Machine-learning estimates, not calculations

Within surrogate r²SCAN+rVV10, Ni (111) bonded to antifluorite-type Li$_{2}$O (111) (remark: this method failed a lab check: a work of adhesion's change between two substrates) is found to have a work of separation of 0.73 J/m².
hcp Os (10-11) on a monoclinic Te$_{2}$O$_{5}$ (100) substrate was studied in surrogate r²SCAN+rVV10 (remark: this method failed a lab check: work of separation), where its work of separation equals 2.47 J/m².
Within surrogate r²SCAN+rVV10, F-43m InAs(100) on P42/mnm GeO2(100) is found to have a work of separation of 0.57 J/m².
Within surrogate r²SCAN+rVV10, β-TeO$_{3}$ (01-12) on a rhombohedral RhF$_{3}$ (01-12) substrate is found to have a work of separation of 2.71 J/m².
orthorhombic InS (100) on a cubic InP (100) substrate was studied in surrogate r²SCAN+rVV10, where its work of separation equals 0.78 J/m².
hexagonal Ru (10-11) on an orthorhombic RuSb$_{2}$ (110) substrate was studied in surrogate r²SCAN+rVV10 (remark: this method failed a lab check: work of separation), where its work of separation equals 2.71 J/m².
Within surrogate r²SCAN+rVV10, cubic Sc$_{3}$InN (110) on a fcc Pt (111) substrate is found to have a work of separation of 4.15 J/m².
Within surrogate r²SCAN+rVV10, fcc Ag (110) on a tetragonal TiH$_{2}$ (101) substrate is found to have a work of separation of 1.59 J/m².
Within surrogate r²SCAN+rVV10, Pbcn Mo2C(101) on Cmcm CaPtO3(010) (remark: this method failed a lab check: work of separation) is found to have a work of separation of 4.31 J/m².
Within surrogate r²SCAN+rVV10, hexagonal Zr$_{5}$Al$_{3}$C (0001) on an α-Pa (110) substrate is found to have a work of separation of 3.68 J/m².
Within surrogate r²SCAN+rVV10, cubic MgAu (111) on a trigonal MgBr$_{2}$ (0001) substrate (remark: this method failed a lab check: work of separation) is found to have a work of separation of 0.29 J/m².
Within surrogate r²SCAN+rVV10, tetragonal ZrS (001) on a tetragonal CuAl$_{2}$ (110) substrate is found to have a work of separation of 0.73 J/m².